Predictions of a model fitted to DFT for materials that may not exist.

| crystal | system | theory | remark | transition level above valence band (0/-1) [eV] |
|---|---|---|---|---|
| Ruddlesden–Popper Ba3Zr2O7 | K substitutional on Ba (K_Ba) | ML-DD-RSH-CAM | further charges may be stable | 1.69 |